| formula | space group | case | theory | remark | result |
|---|---|---|---|---|---|
| monolayer TiS3 on Co(10-10) | - | - | ML-r²SCAN+rVV10 | - | unrelaxed W_sep 3.09 J m⁻² |
| In0.9375Al0.0625As/Al0.25Ga0.75Sb on InP(001) | - | - | ML-HSE06+SOC | this method failed a lab check | valence band offset ΔEv (positive if lower in Al0.25Ga0.75Sb) -0.66 eV |
| amorphous Sn3As11Te56Se30 | - | - | ML-r²SCAN+rVV10 | a learned potential made the glass | E-modulus 17.9 GPa |
| amorphous Ga44Zn32Al24 oxide | - | - | ML-r²SCAN with HSE06's shift | a learned potential made the glass; this method failed a lab check | predicted Tauc bandgap Eg 3.31 eV |
| β-Ga2O3(-201) contacted by Y2In | - | - | ML-r²SCAN with HSE06 band edges | this method failed a lab check | n-type barrier height -0.23 eV |
| Hf4Ta2C3Sb3 | C2/c | - | ML-DFT (r2SCAN) | - | ΔHf -0.73 eV atom⁻¹ |
| ScPt4In3 | I4/mmm | (103) surface | ML-DFT (r2SCAN) | - | WF 4.30 eV |
| P6222 CrSi2(10-10) on Fm-3m CsF(100) | - | - | ML-r²SCAN+rVV10 | this method failed a lab check | ideal work of separation 0.86 J m⁻² |
| Sr6PtFe | C2/m | - | ML-r²SCAN+rVV10 | - | predicted band gap 0.00 eV |
| InGaP2(001) contacted by Nb3Au | - | - | ML-r²SCAN with HSE06 band edges | this method failed a lab check | n-type barrier height 0.78 eV |
| Rb7SrTeF14 | P-1 | - | ML-DFT (r2SCAN) | - | effective mass of holes 21.2 m0 |
| amorphous Al39Ga35Sb26 | - | - | ML-r²SCAN+rVV10 | a learned potential made the glass | E-modulus 65 GPa |
| Cs2Hg3S4 | P63/mmc | at 300 K | ML-r²SCAN+rVV10 | - | kL (no isotope scattering) 0.51 W/m·K |
| CaGa4 | I4/mmm | - | ML-r²SCAN, from the Fermi surface | - | mean intraband plasma frequency 5.01 eV |
| amorphous 42.6Al2O3·27.9HfO2·25MgO·4.4Nb2O5 | - | - | ML-r²SCAN with HSE06's shift | a learned potential made the glass; this method failed a lab check | predicted Tauc bandgap Eg 4.74 eV |
| CaRh2GaP (116) surface | I4mm | - | ML-DFT (r2SCAN) | - | WF 3.87 eV |